Rough figures, taken from calculations and perturbed at random.

The approximate r²SCAN result for the energy of segregation to the interface from within GaAs of Te in place of As at the interface of Al0.25Ga0.75As on GaAs(001) (0.78×10¹⁴ per cm²) is about -0.02 eV.
Property: energy of segregation to the interface from within Al0.5Ga0.5As; system: Bi in place of As at the interface of Al0.5Ga0.5As on GaAs(001) (0.78×10¹⁴ per cm²); approximate r²SCAN value: about -0.19 eV.
In the approximate HSE06 description of the Si/Si0.75Ge0.25(001) heterojunction with F incorporated interstitially at the interface (1.66×10¹⁴ per cm²) (remark: the alloy is an ordered stand-in), the interfacial segregation energy (Si bulk reference) is 0.03 eV.
With exchange and correlation described by approximate r²SCAN, the interfacial segregation energy (Si bulk reference) for Se in place of Ge or Si at the interface of Si0.5Ge0.5 on Si(001) (0.84×10¹⁴ per cm²) (remark: the alloy is an ordered stand-in) is 0.06 eV.
For reference, the approximate r²SCAN energy of segregation to the interface from within GaAs for B in place of Ga or In at the interface of In0.25Ga0.75As on GaAs(001) (1.56×10¹⁴ per cm²) is about -0.07 eV.
In the approximate HSE06 description of In in place of Ge or Si at the interface of Si0.5Ge0.5 on Si(110) (1.19×10¹⁴ per cm²) (remark: the alloy is an ordered stand-in), the energy of segregation to the interface from within Si0.5Ge0.5 is about 0.03 eV.
Within the approximate HSE06 approximation, the energy of segregation to the interface from within InP for Sc in place of Al or In at the interface of In0.5Al0.5As on InP(001) (1.43×10¹⁴ per cm²) takes the value 0.01 eV.
This section concerns an interfacial Mg_Ge or Mg_Si defect in the Si0.5Ge0.5/Si(001) heterostructure (1.69×10¹⁴ per cm²) (remark: the alloy is an ordered stand-in), whose energy of segregation to the interface from within Si0.5Ge0.5 in approximate r²SCAN is about 0.04 eV.
According to approximate r²SCAN, the energy of segregation to the interface from within In0.5Ga0.5As for O in place of As or P at the interface of In0.5Ga0.5As on InP(001) (1.43×10¹⁴ per cm²) equals about -0.3 eV.
Approximate HSE06 | Si replacing Al, Ga or In at the interface of In0.5Al0.5As grown on (001) In0.5Ga0.5As (1.44×10¹⁴ per cm²) | energy of segregation to the interface from within In0.5Al0.5As | -0.14 eV
The approximate r²SCAN functional places the energy of segregation to the interface from within Si0.25Ge0.75 for P in place of Ge or Si at the interface of Ge on Si0.25Ge0.75(001) (1.59×10¹⁴ per cm²) (remark: the alloy is an ordered stand-in) at -0.1 eV.
Approximate r²SCAN predicts the energy of segregation to the interface from within GaAs for S in place of As at the interface of In0.25Ga0.75As on GaAs(001) (0.78×10¹⁴ per cm²) to be about -0.22 eV.
According to approximate r²SCAN, the energy of segregation to the interface from within Si0.75Ge0.25 for an interfacial Ga_Ge or Ga_Si defect in the Si0.75Ge0.25/Si(001) heterostructure (0.84×10¹⁴ per cm²) (remark: the alloy is an ordered stand-in) equals about 0.08 eV.
The entry for substitutional Ga on Ge or Si sites at the Si0.5Ge0.5/Ge(001) interface (1.55×10¹⁴ per cm²) (remark: the alloy is an ordered stand-in) records the approximate r²SCAN interfacial segregation energy (Ge bulk reference) as about 0.03 eV.
If approximate r²SCAN is used for Al in place of Ge or Si at the interface of Ge on Si(001) (1.69×10¹⁴ per cm²), the resulting interfacial segregation energy (Si bulk reference) is about -0.58 eV.
